These calculated values have been blurred a little, so none is exact

| Formula | Case | Functional | Binding energy (positive if they attract) (Zn_Cu(+1) + v_Cu(-1) → Zn_Cu–v_Cu(0)) [eV] |
|---|---|---|---|
| cuprite (Cu2O) | zinc-vacancy pair (Zn_Cu–v_Cu) | approximate HSE | 1.43 |